ML estimates for known or invented materials:

We ran ML-r2SCAN+rVV10 on C3H20Cl2N2O5Pd (space group P-1) and found that its energy offset between the first and second valence bands is 0.05 eV.